# Predictions of a model fitted to DFT for materials that may not exist (not first-principles results)

We ran ML-r2SCAN on Hf₅FeRu₄ [#123] and found that its ħω_p is 3.55 eV.
We ran ML-r2SCAN on Ba₃ScO₄ [#31] and found that its ħω_p is 0.87 eV.
We ran ML-r2SCAN on Sc₁₅CrC₈ [#156] and found that its ħω_p is 1.31 eV.
We ran ML-r2SCAN+rVV10 on EuNi₄As₂ [#136] and found that its ħω_p is 2.57 eV.
We ran ML-r2SCAN on Ta₅Ti₅Al₃Ga₂Mo₅ [#115] and found that its ħω_p is 2.65 eV.
When V₂Zn₃Ni₉Ir₃Rh [#59] is calculated with ML-r2SCAN, the ħω_p is 2.64 eV.
We ran ML-r2SCAN on Mg₁₆ZnAg₄Sn₃ [#71] and found that its ħω_p is 4.22 eV.
We ran ML-r2SCAN on Y₃Zn₄Al₂ [#12] and found that its ħω_p is 3.90 eV.